{"compound": "Y2ScRh4Al(221) surface", "space_group": "Cmmm, orthorhombic", "method": "ML-RPBE", "RPBE-calculated carbon adsorption energy ΔE_C* [eV]": 2.09}
{"compound": "Mg24V15Re10", "space_group": "R3m, rhombohedral", "system": "neutral vanadium vacancy, vanadium chemical potential at its upper limit", "method": "ML-DFT-r2SCAN", "energy of formation [eV]": 1.34}
{"compound": "amorphous Ga62Sn15Zr13Zn10 oxide", "method": "ML-r2SCAN+rVV10", "remark": "a learned potential made the glass", "elastic modulus [GPa]": 121}
{"compound": "Zn3P2(001) with a Bi2O2Se(112) overlayer", "method": "ML-r2SCAN+rVV10 with HSE06 band edges", "band offset VBM(Bi2O2Se) − VBM(Zn3P2) [eV]": -1.45}
{"compound": "a-ZrO2–GeO2–La2O3 (68.4 mol% ZrO2, 24.6 mol% GeO2, 7 mol% La2O3)", "method": "ML-r2SCAN with HSE06's shift", "remark": "a learned potential made the glass; this method failed a lab check", "estimated Tauc bandgap Eg [eV]": 5.23}
{"compound": "SrAcFeTaO6", "space_group": "Pc, monoclinic", "system": "evaluated at temperature T = 300 K", "method": "ML-r2SCAN+U", "monoisotopic lattice thermal conductivity [W/mK]": 2.59}
{"compound": "monolayer α-In2Se3 (tetrahedral In down) on Ca2N", "method": "ML-r2SCAN+rVV10 with HSE06 band edges", "remark": "this method failed a lab check", "Schottky barrier to the conduction band [eV]": 0.28}
{"compound": "Ba2NpTiTe6", "space_group": "P-1, triclinic", "method": "ML-DFT-r2SCAN", "effective mass of electrons [m_0]": 2.11}
{"compound": "monolayer h-BN on Ta2Se", "method": "ML-r2SCAN+rVV10", "work of separation without relaxation [J m⁻²]": 0.30}
{"compound": "Cr2(SnN2)3(01-12) surface", "space_group": "R-3c, rhombohedral", "method": "ML-DFT-r2SCAN", "ionization potential (IP) [eV]": 4.73}
{"compound": "ScNiBN", "space_group": "P4/nmm, tetragonal", "system": "neutral N vacancy, nitrogen chemical potential at its upper limit", "method": "ML-DFT-r2SCAN", "energy of formation [eV]": 3.44}
{"compound": "Mg5Zn2NiO8", "space_group": "P4/mmm, tetragonal", "method": "ML-r2SCAN+U", "formation energy per atom [eV per atom]": -2.47}
{"compound": "crystalline ZrAlC2 on amorphous Al2O3 with 2 O/nm² between them", "method": "ML-DFT-r2SCAN", "remark": "a learned potential made the glass; this method failed a lab check", "effective work function of the metal on the dielectric [eV]": 3.44}
{"compound": "Ir4Y16OsAg19", "space_group": "I4", "method": "ML-DFT-r2SCAN", "estimated band-gap energy [eV]": 0.00}
{"compound": "ZnRh2Se4", "space_group": "Fd-3m, cubic", "system": "F substituting for Se", "method": "ML-r2SCAN with HSE06 band edges", "remark": "further charges may be stable", "E(+/0) - E_VBM [eV]": 0.97}
{"compound": "CuGaS2(101) with a HgCdO2(11-1) overlayer", "method": "ML-r2SCAN+rVV10 with HSE06 band edges", "band offset VBM(HgCdO2) − VBM(CuGaS2) [eV]": -1.08}
{"compound": "RaTh2ZnP4", "space_group": "Cmcm", "method": "ML-r2SCAN+rVV10", "formation energy per atom [eV per atom]": -1.32}
{"compound": "VCrPdAl", "space_group": "F-43m, cubic", "method": "ML-DFT-r2SCAN", "estimated band-gap energy [eV]": 0.00}
{"compound": "LiPt3O4", "space_group": "I41", "method": "ML-r2SCAN+U", "estimated band-gap energy [eV]": 0.00}
{"compound": "K3VO4", "space_group": "P213", "method": "ML-r2SCAN, quasi-harmonic to first order", "αV/3 at 300 K (r2SCAN) [10⁻⁶/K]": 24.2}
{"compound": "junction between β-Ga1.75In0.25O3 and β-AlGa0.5In0.5O3, (001) orientation, at the in-plane lattice constant of β-Al0.5Ga1.5O3", "method": "an ML model of a dielectric-dependent hybrid + spin-orbit coupling", "remark": "this method failed a lab check", "band offset VBM(β-In0.25Ga1.75O3) − VBM(β-AlIn0.5Ga0.5O3) [eV]": -0.05}
{"compound": "K5Na5Cl4O3", "space_group": "Pna2_1, orthorhombic", "method": "ML-r2SCAN+U", "static εr": 8.6}
{"compound": "amorphous SiO2/HfO2 with an oxide layer of B, at 3.6×10¹⁴ cations/cm²", "method": "ML-DFT-r2SCAN", "remark": "a learned potential made the glass; this method failed a lab check; the HfO2 is largely crystalline", "threshold voltage shift [V]": -0.140}
{"compound": "Li6Hf2O7", "space_group": "C2/c, monoclinic", "method": "ML-r2SCAN+rVV10", "incompressibility [GPa]": 108}